These calculated values have been blurred a little, so none is exact.

With exchange and correlation described by approximate hybrid DFT (HSE06), the migration barrier (within the (0 0 1) plane) for interstitial O diffusion in 4H-silicon carbide (charge state -2) is about 3.00 eV.
For interstitial In diffusion in θ-alumina (charge state +1), the migration barrier (along [0 1 0]) expected from approximate DFT (r2SCAN) is about 1.18 eV.
For Pt migration by the interstitial mechanism in ZnS (F-43m, zinc-blende, charge 0), the migration barrier (in all three dimensions) at the approximate hybrid DFT (HSE06) level of theory is 1.22 eV.
System: Sc migration by the vacancy mechanism in InP (F-43m, zinc-blende, on In's site, paired with a vacancy of In, charge -3); functional: approximate DFT (r2SCAN); migration barrier (in all three dimensions): about 1.36 eV.
With approximate DFT (r2SCAN), the migration barrier (in all three dimensions) for interstitial K diffusion in zinc-blende gallium antimonide (charge state +1) is about 1.72 eV.
In the approximate hybrid DFT (HSE06) description of interstitial H diffusion in zinc-blende gallium antimonide (charge state +1), the migration barrier (in all three dimensions) is 0.58 eV.
Approximate hybrid DFT (HSE06) puts the migration barrier (within the (1 0 0) plane) for interstitial C diffusion in monoclinic hafnium oxide (charge state -2) at about 2.2 eV.
We consider vacancy-assisted diffusion of substitutional In on Zr sites in monoclinic zirconia (charge state -5) (remark: The guest and the vacancy have formal charges of one sign, so they may repel, and be kept together only by the definition), for which the approximate hybrid DFT (HSE06) migration barrier (along [0 0 1]) is about 2.0 eV.
Applied to interstitial Ta diffusion in zircon-type ZrSiO4 (charge state +2, unpaired electrons: 1), approximate hybrid DFT (HSE06) gives the migration barrier (along [0 0 1]) as 0.16 eV.
The approximate hybrid DFT (HSE06) result for the migration barrier (in all three dimensions) of vacancy-assisted diffusion of substitutional Al on Ga sites in zinc-blende gallium phosphide (charge state -3) is about 2.43 eV.
For a system consisting of interstitial Br diffusion in bixbyite indium oxide (charge state -1) (remark: In r2SCAN a form with the displaced host atom further from the guest, or the host further rearranged, lies up to 0.3 eV below the lowest compact form), the approximate hybrid DFT (HSE06) migration barrier (in all three dimensions) is 2.2 eV.
For interstitial Ti diffusion in zinc-blende gallium phosphide (charge state +1, unpaired electrons: 3), the migration barrier (in all three dimensions) expected from approximate hybrid DFT (HSE06) is 1.7 eV.
